Approximate values from a learned model for materials that may not exist

At the ML-r²SCAN level, P4O7S (P-1) (at 300 K) shows an isotopically pure lattice thermal conductivity of 1.27 W/(m K).
According to ML-r²SCAN, ordered AlSb₀.₈P₀.₂ (No. 33) (temperature: 300) has a mean lattice thermal conductivity with one isotope of each element at 300 K by the Boltzmann equation in r2SCAN of 29.8 W/(m K).
At the ML-r²SCAN level, Ti₂Al₃Ga₇Pt₃O₂₂ (No. 160) (absolute temperature 300 K) shows an isotopically pure lattice thermal conductivity of 9.2 W/(m K).
According to ML-r²SCAN, ordered Sr₀.₅Ca₀.₅MgSeO (No. 146) (absolute temperature 300 K) has an isotopically pure lattice thermal conductivity of 4.0 W/(m K).
At the ML-r2SCAN+rVV10 level, AgCdGaTe₃ (No. 20) (temperature: 300) shows a mean lattice thermal conductivity with one isotope of each element at 300 K by the Boltzmann equation in r2SCAN of 1.46 W/(m K).
At the ML-r2SCAN+rVV10 level, K9Nb3Te3Se4S11 (P63/mmc) (temperature: 300) shows a mean lattice thermal conductivity with one isotope of each element at 300 K by the Boltzmann equation in r2SCAN of 0.47 W/(m K).
According to ML-r2SCAN+rVV10, ordered SnTe₀.₅Se₀.₇₅S₀.₇₅ (No. 148) has a mean lattice thermal conductivity with one isotope of each element at 300 K by the Boltzmann equation in r2SCAN of 3.6 W/(m K).
At the ML-r²SCAN level, MgSi7N10 (Pc) (at 300 K) shows an isotopically pure lattice thermal conductivity of 38 W/(m K).
According to ML-r²SCAN, CaFe2O4-type Y₂SrO₄ (absolute temperature 300 K) has an isotopically pure lattice thermal conductivity of 4.7 W/(m K).
According to ML-r²SCAN, Cs₂LiAsO₃ (No. 11) (temperature: 300) has a mean lattice thermal conductivity with one isotope of each element at 300 K by the Boltzmann equation in r2SCAN of 0.86 W/(m K).
According to ML-r2SCAN+U, Ba3Sr6Ta4Ga6Ni2O30 (I4/mmm) (at 300 K) has an isotopically pure lattice thermal conductivity of 4.5 W/(m K).
According to ML-r²SCAN, RaHo₂O₄ (No. 62) (absolute temperature 300 K) has an isotopically pure lattice thermal conductivity of 5.6 W/(m K).
At the ML-r²SCAN level, BaSrHfThO₆ (No. 1) shows a mean lattice thermal conductivity with one isotope of each element at 300 K by the Boltzmann equation in r2SCAN of 1.78 W/(m K).
At the ML-r²SCAN level, TaCu3Te2SeS (P1) (at 300 K) shows an isotopically pure lattice thermal conductivity of 4.1 W/(m K).
At the ML-r²SCAN level, Sr3Cr2N6 (Imm2) (at 300 K) shows an isotopically pure lattice thermal conductivity of 5.0 W/(m K).
According to ML-r2SCAN+rVV10, Ba₄Si₂Se₆O (No. 166) (absolute temperature 300 K) has an isotopically pure lattice thermal conductivity of 0.72 W/(m K).
According to ML-r²SCAN, Sr₅GaGe₂RuO₁₃ (No. 2) has a mean lattice thermal conductivity with one isotope of each element at 300 K by the Boltzmann equation in r2SCAN of 3.24 W/(m K).
According to ML-r²SCAN, PtAu₂MoO₆ (No. 2) (absolute temperature 300 K) has an isotopically pure lattice thermal conductivity of 6.6 W/(m K).
According to ML-r2SCAN+U+rVV10, WF₃ (No. 1) (absolute temperature 300 K) has an isotopically pure lattice thermal conductivity of 4.4 W/(m K).
According to ML-r2SCAN+U, BeB₂O₄ (No. 7) (absolute temperature 300 K) has an isotopically pure lattice thermal conductivity of 125 W/(m K).
According to ML-r2SCAN+U, MnCrGa₂As₂O₁₂ (No. 2) (absolute temperature 300 K) has an isotopically pure lattice thermal conductivity of 15.0 W/(m K).
According to ML-r²SCAN, Rb₂Mo(BrO₃)₆ (No. 148) (absolute temperature 300 K) has an isotopically pure lattice thermal conductivity of 0.80 W/(m K).
At the ML-r²SCAN level, Sr₂Sn (No. 62) (absolute temperature 300 K) shows an isotopically pure lattice thermal conductivity of 1.05 W/(m K).
According to ML-r²SCAN, Ra₆Sr₉In₂Ga₃N₁₅ (No. 62) (temperature: 300) has a mean lattice thermal conductivity with one isotope of each element at 300 K by the Boltzmann equation in r2SCAN of 1.18 W/(m K).
According to ML-r²SCAN, CaHo4Si3O13 (P63) has a mean lattice thermal conductivity with one isotope of each element at 300 K by the Boltzmann equation in r2SCAN of 1.63 W/(m K).
At the ML-r²SCAN level, Cu3ZnO4 (C222) (at 300 K) shows an isotopically pure lattice thermal conductivity of 16.5 W/(m K).
At the ML-r²SCAN level, CsTlGeF₆ (No. 149) (absolute temperature 300 K) shows an isotopically pure lattice thermal conductivity of 0.54 W/(m K).
At the ML-r²SCAN level, BaNd₂CdS₅ (No. 140) (absolute temperature 300 K) shows an isotopically pure lattice thermal conductivity of 1.10 W/(m K).
According to ML-r²SCAN, La₂O₂Te (No. 164) has a mean lattice thermal conductivity with one isotope of each element at 300 K by the Boltzmann equation in r2SCAN of 8.2 W/(m K).
At the ML-r²SCAN level, BaMg2Ga2N4 (Cm) (at 300 K) shows an isotopically pure lattice thermal conductivity of 9.5 W/(m K).
At the ML-r²SCAN level, Y4Sc2Si3B6O24 (P-1) (at 300 K) shows an isotopically pure lattice thermal conductivity of 5.7 W/(m K).
According to ML-r²SCAN, CaSiO3 (P-1) (at 300 K) has an isotopically pure lattice thermal conductivity of 3.6 W/(m K).